Estimated by a model fitted to DFT

1. wurtzite GaN, Cu in interstitial configuration with charge +2: ML-estimated r2SCAN migration energy 0.83 eV
2. litharge-type SnO, Hf on interstitial sites in charge state +2: ML-estimated HSE06 activation energy for migration 1.42 eV
3. SiGe [F-43m], Ni migration by the interstitial mechanism, ordered zinc-blende, charge 0: surrogate HSE06 rate-limiting migration barrier 0.46 eV
4. Al2O3, Te(i) in charge state +2, corundum: surrogate r2SCAN long-range migration barrier 2.52 eV
5. Ga2O3, Si interstitial [+2], β-phase: ML-predicted HSE06 diffusion barrier 1 eV
6. ZrO2 [P21/c], vacancy-mediated zinc diffusion, monoclinic, on Zr's site, paired with a vacancy of Zr, charge -6: surrogate HSE06 long-range migration barrier 2.15 eV
7. bulk 2H-MoS2, mobile interstitial Al [+3]: ML-predicted r2SCAN migration enthalpy 1.22 eV
8. Y3Al5O12, W interstitial in charge state 0, garnet: ML-predicted r2SCAN migration enthalpy 1.2 eV
9. YOF, C in interstitial configuration, q = +2, rhombohedral: estimated r2SCAN migration energy 1.22 eV
10. TiO2, interstitially diffusing F in the +1 charge state, rutile: surrogate HSE06 migration barrier 1.94 eV
11. BN, Ba_int with charge +2, hexagonal: ML-predicted r2SCAN energy barrier for diffusion (excluding formation) 0.58 eV
12. HfO2, Se interstitial in charge state 0, polar orthorhombic: ML-estimated HSE06 migration enthalpy 1.11 eV
13. bixbyite In2O3, interstitial Co in charge state +1: estimated r2SCAN migration barrier 0.85 eV
14. GeO2 [P42/mnm], interstitially diffusing W in the 0 charge state, rutile: ML-predicted HSE06 migration barrier 1.71 eV
15. rock-salt TaC, Cr_Ta with a neighbouring V_Ta: ML-predicted r2SCAN activation energy for migration 4.77 eV
16. CdTe [F-43m], P migration by the interstitial mechanism, zinc-blende, charge +1: ML-predicted r2SCAN migration barrier 0.58 eV